Rough figures, taken from calculations and perturbed at random.

Note on the Cu(Sn) alloy at 650 K: free energy change per solute atom on segregation from the bulk to grain boundaries with approximate r2SCAN is about -0.61 eV.
Estimated free energy change per solute atom on segregation from the bulk to grain boundaries for Co in Mo at 700 K (approximate r2SCAN): -1.17 eV.
The value we adopt for the approximate r2SCAN free energy change per solute atom on segregation from the bulk to grain boundaries of the Ag(In) alloy at 750 K is 0.02 eV.
With approximate r2SCAN, the free energy change per solute atom on segregation from the bulk to grain boundaries for Mn in Pt at 700 K is 0.06 eV.
Applied to the Ti(Sc) alloy at 450 K, approximate r2SCAN gives the free energy change per solute atom on segregation from the bulk to grain boundaries as -0.23 eV.
Next is the Ru(Pt) alloy at 900 K, where approximate r2SCAN puts the free energy change per solute atom on segregation from the bulk to grain boundaries at -0.27 eV.
Approximate r2SCAN free energy change per solute atom on segregation from the bulk to grain boundaries for the Ag(F) alloy at 850 K: about -0.43 eV.
